Estimated by a model fitted to DFT

crystal & space group & case & functional & remark & result \\
\hline
wurtzite GaN & - & tantalum substituting for gallium beside cadmium on the gallium site & ML-predicted HSE06 & shallow levels aren't counted & thermodynamic +1/0 level above the valence band 2.94 eV \\
bulk 2H-WS2 & - & nearest-neighbour configuration of F substituting for S and Se at a site normally held by S & ML-HSE06 & - & binding energy of the pair in charge state -1 0.17 eV \\
Ge & - & interstitially diffusing Ni with charge +1, diamond-cubic & estimated HSE06 & - & kinetic barrier to long-range diffusion 0.16 eV \\
2H-WSe2 & - & first-neighbour pair formed by substitutional Ga on the Se site and Na at a site normally held by W & ML-HSE06 & - & stabilization energy of the pair in Ga_Se(-1) + Na_W(-1) → Ga_Se–Na_W(-2) 0.98 eV \\
HfZrO4 & Pc & complex of the Zr vacancy and Sc occupying one Hf site at nearest-neighbour separation, an ordered alloy & ML-HSE06 & shallow levels aren't counted & -1/-2 charge-state transition energy above the VBM 1.82 eV \\
wurtzite AlN & - & complex of the N vacancy and As on the N sublattice at nearest-neighbour separation & ML-HSE06 & - & binding energy (positive if they attract) (As_N(+1) + v_N(+2) → As_N–v_N(+3)) 0.44 eV \\
HfO2 & Pca21 & P migration by the vacancy mechanism, polar orthorhombic, on O's site, paired with a vacancy of O, charge +1 & surrogate HSE06 & - & kinetic barrier to long-range diffusion 1.73 eV \\
α-Al2O3 & - & substitutional Zr on the Al site immediately neighbouring Ni at an interstitial site & estimated HSE06 & - & neutral-state association energy 0.89 eV \\
diamond cubic Si & Fd-3m & complex of a K_i interstitial and a N interstitial & surrogate HSE06 & shallow levels aren't counted & energy of the +2/+1 transition above the valence band top 0.11 eV \\
α-quartz SiO2 & - & Be in place of one Si atom next to a Cd atom occupying a Si site & ML-HSE06 & shallow levels aren't counted & location of ε(0/-1) above the valence band edge 2.01 eV \\
SiC & - & interstitial Zn atoms carrying total charge 0, 3C & ML-predicted r2SCAN & - & long-range migration barrier 2.08 eV \\
In0.5Ga0.5As, with In and Ga in alternate (001) planes (the real alloy is mostly random) & - & single Zn atom replacing In paired with one Sb atom in place of a host Ga atom at nearest-neighbour distance & ML-predicted HSE06 & - & charge-neutral pair binding energy 1.16 eV \\
zinc-blende SiGe & - & nearest-neighbor pair of Nb on the Ge site and C at a Ge site, an ordered alloy & ML-HSE06 & shallow levels aren't counted & thermodynamic charge transition level (+1/0) from the valence band 0.66 eV \\
β-Ga2O3 & C2/m & In on Ga's site next to K on Ga's site & ML-estimated HSE06 & - & defect-pair binding energy for In_Ga(0) + K_Ga(+1) → In_Ga–K_Ga(+1) 0.04 eV \\
β-Si3N4 & - & K at an interstitial site with the Hf-on-Si substitution as its nearest neighbour & estimated HSE06 & shallow levels aren't counted & position of the 0/-1 level above the VBM 4.33 eV \\
zinc-blende AlAs & F-43m & Hf on Al's site next to La on Al's site & estimated HSE06 & - & complex binding energy with E_F at the valence band's top 0.07 eV \\